# Learned estimates of DFT results for materials that may not exist

When Cr2AlC(0001) deposited on LiAlSi(110) is calculated with ML-r²SCAN+rVV10 (remark: this method failed a lab check), the work of separation is 3.50 J/m². We ran ML-r2SCAN on crystalline Mo3AlN4 on HfO2 (remark: a learned potential made the glass) and found that its work of adhesion W_ad for rigid separation is 2.44 J/m². When glassy Al2O3-MgO-SiO2 (molar ratio 38.9:36.1:25) is calculated with an ML model of a learned potential, the mass density (ρ) is 2.76 g cm⁻³. We ran ML-r²SCAN+rVV10 on Ga3Ge2SbSe3 in Cmmm and found that its modulus of rigidity (G) is 24.7 GPa. We ran ML-r2SCAN on calcium silicon nitride in P212121 and found that its m_h* is 1.91 m_e. When Nb2O3F3 in R-3m is calculated with ML-r2SCAN, the predicted VBM–CBM gap is 0.00 eV. When PtNiIn in C2/m is calculated with ML-r2SCAN, the ω_p is 4.85 eV. We ran ML-r2SCAN on Zn4AlGaO7 in P63/mmc and found that its ε_∞ is 3.81.